Output of a DFT surrogate (not calculations):

| formula | symmetry | case | method | remark | result |
|---|---|---|---|---|---|
| B6BrNa2O10Rb | Pnma | V(Rb) (q = 0) center, Rb-rich limit | ML-r²SCAN | - | E_f 5.6 eV |
| CsIn2S2Sb | P-4m2 | (113) facet | ML-r²SCAN+rVV10 | - | E_surf 0.4 J/m^2 |
| amorphous Si36Se64 | - | - | ML-r²SCAN with HSE06's shift | a learned potential made the glass; this method failed a lab check | predicted E_g (Tauc) 2.6 eV |
| In13O24Pr3 | C2 | - | ML-r²SCAN | - | electron effective mass m* 0.27 m₀ |
| F6InSiTl | P3m1 | - | ML-r²SCAN | - | electron effective mass m* 0.9 m₀ |
| FInTe | Fddd | one fluorine and one tellurium atom with their lattice sites swapped, charge: 0 | ML-r²SCAN | - | energy cost of swapping two nearby atoms 1.7 eV |
| Al3Co on a ZrO2 substrate | - | - | ML-r²SCAN | a learned potential made the glass | work of separation with slabs frozen at the interface geometry 1.9 J/m^2 |
| Ag2ZnAl | Pmm2 | - | ML-r²SCAN | - | predicted energy band gap 0.0 eV |
| Zr21Hf17.2O32.8N29.1 glass | - | - | ML-r²SCAN+rVV10 | a learned potential made the glass | mass density (ρ) 7.6 g/cm3 |
| AsGd2O8V | I-4m2 | - | ML-r²SCAN | - | ΔE_f -2.9 eV atom⁻¹ |
| F7KSnTi | Pmna | - | ML-PBE0 | without LO-TO splitting | highest optical phonon frequency at Γ 656 cm^-1 |
| germanium-arsenic-selenium glass (25 at.% Ge, 23 at.% As and 52 at.% Se) | - | - | ML-HSE06 | a learned potential made the glass | predicted band gap E_g excluding band-tail states 2.0 eV |
| Si0.6875Ge0.28125Sn0.03125/Si0.375Ge0.625 heterojunction on Si0.5Ge0.5(001) | - | - | ML-HSE06+SOC | this method failed a lab check | valence band step from Si0.375Ge0.625 to Si0.6875Ge0.28125Sn0.03125 -0.2 eV |
| La17O36Sn6V | P1 | (100) facet | ML-r²SCAN | - | E_vac − E_VBM 3.5 eV |
| orthorhombic SrNbO3(101) contact on cubic SrO(100) | - | - | ML-r²SCAN+rVV10 with HSE06 band edges | this method failed a lab check | n-type barrier height 0.6 eV |
| O11Se2SrW2 | P-1 | - | ML-GW (G0W0 from r²SCAN) | - | predicted energy band gap 5.0 eV |
| bilayer VNi2I3 | - | - | ML-r²SCAN+rVV10 | this method failed a lab check | work of separation 0.27 J/m^2 |
| Ir | Fm-3m | dilute Al impurity | ML-r²SCAN | - | solution energy E_sol (elemental solute reference) -1.7 eV |
| AgCs2TaTe4 | C2 | - | ML-r²SCAN | - | ε_∞ (r2SCAN) 5.2 |
| pyrite-type PdAs2(110) contact on trigonal CuScS2(11-20) | - | - | ML-r²SCAN+rVV10 with HSE06 band edges | this method failed a lab check | n-type barrier height 1.0 eV |
| amorphous Zr0.8Tm0.2O1.8 on GaN | - | - | ML-r²SCAN with hybrid band edges | a learned potential made the glass; this method failed a lab check; 4f levels left out | conduction-band offset ΔE_c (Zr0.8Tm0.2O1.8 relative to GaN) 1.3 eV |
| In5SnSb3Te | P1 | interstitial H | an ML model of the study of a defect (r²SCAN+rVV10, against HSE06's band edges) | further charges may be stable | E_f(defect) at E_F = (E_V + E_C)/2 for the most favorable chemical potentials 1.4 eV |
| Ga2GeSe | I-42d | Sn(Ga) center | ML-r²SCAN+rVV10 with HSE06 band edges | further charges may be stable | E(1+/0) - E_VBM 1.2 eV |
| Na2CaMnBr6 | R3 | - | ML-r²SCAN+U+rVV10 | - | ΔE_f -1.8 eV atom⁻¹ |